Estimated by a model fitted to DFT

With ML-estimated HSE06, we obtain for Cl on the Se sublattice as a nearest neighbour of the Sc-on-W substitution in 2H-WSe2 (space group P63/mmc) an energy released by the reaction Cl_Se(+1) + Sc_W(-1) → Cl_Se–Sc_W(0) of 1.17 eV.
With estimated HSE06, we obtain for the 1NN complex of Na at a site normally held by Ga with Al at a site normally held by Ga in ZB GaAs a binding energy for Al_Ga(0) + Na_Ga(-2) → Al_Ga–Na_Ga(-2) of 0 eV.
Calculations on Fe on Be's site next to interstitial Na in wurtzite BeO with surrogate HSE06 yield a charge-conserving binding energy for Fe_Be(-2) + Na_i(+1) → Fe_Be–Na_i(-1) of 2.29 eV.
Calculations on Li substituting for Hf immediately neighbouring a single N interstitial in monoclinic HfO2 (space group P21/c) with ML-predicted HSE06 yield a E_B (neutral) of 5.15 eV.
Calculations on Lu on Ca's site next to interstitial Li in fluorite CaF2 with ML-estimated HSE06 (remark: shallow levels aren't counted) yield a ε(+2/0) above the valence band maximum of 8.07 eV.
With ML-predicted HSE06, we obtain for interstitial lithium beside silver at a gallium site in β-Ga2O3 a binding energy with pair and constituents neutral of 3.52 eV.
Calculations on a Sn_Si substitution beside Si on the N site in beta-Si3N4 with surrogate HSE06 (remark: shallow levels aren't counted) yield a transition level above valence band (+3/+2) of 1.05 eV.
With ML-estimated HSE06, we obtain for Cu in place of one La atom next to Zr on the La site in hexagonal La2O3 (space group P-3m1) a binding energy of the 0 complex of 0.49 eV.